Neural-network predictions for possibly hypothetical materials:

According to ML-r2SCAN with HSE06 band edges, phosphorus incorporated on the oxygen sublattice in CaGeSiO<sub>5</sub> [C2/c, No. 15] (remark: further charges may be stable) has an E(-/0) - E<sub>VBM</sub> of 3.41 eV.

At the ML-r2SCAN+rVV10 with HSE06 band edges level, a film of hexagonal Hf (10-11) on monoclinic LaNbO<sub>4</sub> (010) (remark: this method failed a lab check) shows an E<sub>c</sub> − E<sub>F</sub> at the interface of 0.66 eV.